Read every value below as a machine-learned estimate of what the stated method would give, not as a calculation or measurement. Some random noise has been added.

Method: ML-predicted r2SCAN; property: interface segregation energy (referenced to the dopant inside the semiconductor, negative if the best interface site attracts it); structure: an extra Co atom between lattice sites sitting between the VN (rock salt) film and the Si(110) surface (remark: an idealized interface); value: -1.31 eV.
Density functional theory with ML-predicted r2SCAN puts the best-site segregation energy for S on a host lattice site at the Ge(001) face beneath a layer of YSb (remark: an idealized interface) at -2.4 eV.
Checked the ML-predicted r2SCAN bulk-to-interface transfer energy (dopant energy at the best interface site minus that in the semiconductor) for Sc at an interstitial site at the interface of Si(110) with an overlayer of HfRh3 (remark: an idealized interface) and got -3.1 eV.
The binding energy (separated minus paired, all defects neutral) for one Ag atom in an interstitial position paired with one Cr atom in an interstitial position at nearest-neighbour distance in monoclinic HfO2, according to ML-predicted HSE06, is 0.4 eV.
In the case of the first-neighbour pair formed by an extra Sc atom between lattice sites and substitutional Se on the Ge site in SiGe, ordered as zinc blende (the real alloy is random), the neutral-state binding energy from ML-predicted HSE06 is 1.1 eV.
The ML-predicted r2SCAN functional places the relaxed separation work (lower of the values for leaving the impurity on the film or on the substrate) for the Bi(0001)/rhombohedral oxyfluoride-type YOF(0001) interface after the addition of B impurities at 9.8e14 cm⁻² (remark: not checked against measurements) at about 0.00 J/m2.
[ML-predicted r2SCAN] The interfacial dopant segregation energy for Zn on a host lattice site at an interface site in the Y2Au (relaxed from COD 2018284)/Si(001) stack (remark: an idealized interface) is -2.1 eV.
For the energy of segregation (dopant at the optimal interface site minus dopant in the semiconductor) of a single Pd interstitial at the plane of contact between Mo3Si (A15) and Ge(111) (remark: an idealized interface), ML-predicted r2SCAN yields about -2.65 eV.
In the case of the In(101)/Mo-ended CuAl2-type Mo2B(001) interface after the addition of C at an areal density of 8.7 nm^-2 (remark: not checked against measurements), the work of separation (relaxed separated slabs minus the joined interface, per unit area, with the impurity on its preferred side) from ML-predicted r2SCAN is 1.12 J/m².
For the interstitial detachment energy (cost of moving the added interstitial far from the cluster, all species neutral) of Ge containing a single Mo interstitial attached to a complex of one vacancy and three Se on adjoining lattice sites, ML-predicted HSE06 yields about 1.78 eV.
ML-predicted HSE06 | Si occupying one Ce site and one Cl atom in an interstitial position side by side in fluorite CeO2 (remark: all defects neutral) | binding energy | 3.9 eV
In the ML-predicted HSE06 description of the defect in germanium made by adding interstitial H to a dopant-vacancy complex of composition Sb3V, the interstitial detachment energy (cost of moving the added interstitial far from the cluster, all species neutral) is 2.2 eV.
This section concerns one Ni atom in an interstitial position where Hf5Si3 meets Ge(110) (remark: an idealized interface), whose segregation energy per dopant atom in ML-predicted r2SCAN is about -2.3 eV.
If ML-predicted r2SCAN is used for one Fe atom in an interstitial position at the interface that Si(110) forms with YC2 (relaxed from COD 1532420) (remark: an idealized interface), the resulting segregation energy (final minus initial energy as the dopant leaves the semiconductor interior for the best interface site) is -1.8 eV.
System: Bi at a site normally held by Si located at the Si(111)/HfN boundary (remark: an idealized interface); functional: ML-predicted r2SCAN; energy of segregation (dopant at the optimal interface site minus dopant in the semiconductor): -1.6 eV.
In ML-predicted HSE06, the neutral-pair binding energy associated with a pair of adjacent defects in Sc2O3 (Ia-3) comprising Ti at an interstitial site and a single P atom replacing Sc is 3.08 eV.
